Estimated by a model fitted to DFT

- trigonal SrMg2N2(0001)/orthorhombic KO(111) interface: surrogate r2SCAN+rVV10 work of separation W_sep 0.29 J m⁻²
- orthorhombic SrSn(111)/cubic LaSb(100) interface: surrogate r2SCAN+rVV10 work of separation W_sep 0.84 J m⁻²
- monoclinic Cu2GeSe3(010)/half-Heusler TmNiSb(110) interface: surrogate r2SCAN+rVV10 work of separation W_sep 1.64 J m⁻²
- monoclinic Bi2In4S9(100)/fluorite CaF2(110) interface: surrogate r2SCAN+rVV10 work of separation W_sep 0.37 J m⁻²
- orthorhombic Nb2B3(010)/tetragonal RbAlF4(001) interface: surrogate r2SCAN+rVV10 (remark: this method failed a lab check: work of separation) work of separation W_sep 0.18 J m⁻²
- hexagonal Ti3Se4(10-10)/cubic SnF3(110) interface: surrogate r2SCAN+rVV10 (remark: this method failed a lab check: work of separation) work of separation W_sep 1.47 J m⁻²
- cubic TiRu(100)/orthorhombic Rb2ZnCl4(010) interface: surrogate r2SCAN+rVV10 (remark: this method failed a lab check: work of separation) work of separation W_sep 0.66 J m⁻²
- cubic CaS(100)/cubic MgS(100) interface: surrogate r2SCAN+rVV10 work of separation W_sep 0.37 J m⁻²
- film of Ce(001) on Ta3N5(110): surrogate r2SCAN+rVV10 (remark: this method failed its lab check) work of separation W_sep 2.47 J m⁻²
- trigonal CaMg2As2(0001)/rhombohedral Bi2GeTe4(0001) interface: surrogate r2SCAN+rVV10 work of separation W_sep 0.51 J m⁻²
- fcc Au(100)/cubic InP(110) interface: surrogate r2SCAN+rVV10 (remark: this method failed a lab check: work of separation) work of separation W_sep 1.52 J m⁻²
- tetragonal Zr3GeO8(101)/monoclinic Ta2O5(100) interface: surrogate r2SCAN+rVV10 work of separation W_sep 1.72 J m⁻²
- fcc Cu(100)/orthorhombic Ca2Sn(001) interface: surrogate r2SCAN+rVV10 (remark: this method failed a lab check: work of separation) work of separation W_sep 1.9 J m⁻²
- trigonal La2O2S(01-11)/tetragonal AgAlS2(110) interface: surrogate r2SCAN+rVV10 work of separation W_sep 0.72 J m⁻²
- trigonal SiO2(10-11)/tetragonal ZnP2(001) interface: surrogate r2SCAN+rVV10 work of separation W_sep 1.69 J m⁻²
- Ir(001) on Sr-ended SrVO3(001) (cubic perovskite structure): surrogate r2SCAN+rVV10 (remark: this method has passed no lab check, and failed one on pairs that react) work of separation W_sep 1.6 J m⁻²
- cubic TiC(100)/hexagonal MoSe2(0001) interface: surrogate r2SCAN+rVV10 (remark: this method failed a lab check: work of separation) work of separation W_sep 0.42 J m⁻²
- D03 Fe3Si(100)/cubic Ba2MgWO6(100) interface: surrogate r2SCAN+rVV10 (remark: this method failed a lab check: work of separation) work of separation W_sep 3.43 J m⁻²
- Immm V3B4(001) on Fd-3m MgRh2O4(100): surrogate r2SCAN+rVV10 (remark: this method failed a lab check: work of separation) work of separation W_sep 4.85 J m⁻²
- film of NiAl(110) on MgGa2O4(001): surrogate r2SCAN+rVV10 (remark: this method failed a lab check: a work of adhesion's change between two substrates) work of separation W_sep 0.82 J m⁻²
- Pbam Pb3O4(110) on Cmcm CaSO4(001): surrogate r2SCAN+rVV10 work of separation W_sep 0.29 J m⁻²
- film of Sr(111) on β-gallia-structured Ga2O3(100): surrogate r2SCAN+rVV10 (remark: this method failed a lab check: a work of adhesion's change between two substrates) work of separation W_sep 1.35 J m⁻²
- fcc Pt(110)/fcc Cu(111) interface: surrogate r2SCAN+rVV10 work of separation W_sep 4 J m⁻²
- Fm-3m LiCl(100) on F-43m GaSb(110): surrogate r2SCAN+rVV10 work of separation W_sep 0.21 J m⁻²